Estimated by a model fitted to DFT

We ran ML-predicted r2SCAN on diffusing Se interstitials, q = 0 in CaF2 in Fm-3m (fluorite-type) and found that its migration barrier is 0.76 eV.
When interstitial Au in charge state +1 in InP in F-43m (zinc-blende) is calculated with ML-r2SCAN, the rate-limiting migration barrier is 0.63 eV.